All values below are estimates from a machine-learned model of what the named method would give, not calculations or measurements. Some random noise has been added.

System: spinel-type MgGa2O4(001) covered first with Al at 0.40 monolayer coverage and then with Rh(001) (remark: this method failed a lab check: a work of adhesion's change between two substrates); functional: ML-r2SCAN+rVV10; relaxed film-substrate work of separation: 2.2 J/m².
The ML-r2SCAN relaxed work of separation (impurity left on the energetically preferred surface) for the In(101)/RuSi(110) (caesium chloride structure) junction incorporating C at a coverage of 1.09 ML (remark: not checked against measurements) is 1.1 J/m².
ML-r2SCAN+rVV10 relaxed interfacial work of separation for Bi(0001) on ZrO2(001) (baddeleyite structure) with P at 2.33 monolayer coverage trapped beneath the film (remark: this method failed a lab check: a work of adhesion's change between two substrates): 0.43 J/m².
What does ML-HSE06 give for the neutral-pair binding energy of the H_i defect and substitutional W side by side in Si? about 2.0 eV.
Going by ML-HSE06, the pair binding energy (neutral charge states, negative if unbound) for Al on the Si sublattice with an interstitial Na atom as its nearest neighbour in SiGe should be about 1.60 eV.
In ML-HSE06, the pair binding energy (energy of the isolated neutral defects minus that of the neutral pair) associated with a pair of adjacent defects in germanium comprising the H_i defect and one Ru atom in an interstitial position is about 2.2 eV.
Our ML-HSE06 estimate of the pairwise binding energy for Zr substituting for Si and Na occupying one Si site in adjacent positions in the orthorhombic Si2N2O lattice (remark: all defects neutral) is 0.34 eV.
Using ML-HSE06, we find that the complex binding energy (sum of the two neutral formation energies minus that of the neutral pair) for an interstitial Pt atom in the first coordination shell of an extra N atom between lattice sites in silicon is about 1.8 eV.
The ML-r2SCAN+rVV10 number for the work of separation after relaxation of Mo(110)/Nb2O5(111) (B-type pentoxide structure) with a sheet density of 3.0e14 O atoms per cm² between film and substrate (remark: this method failed a lab check: a work of adhesion's change between two substrates) is 1.5 J/m².
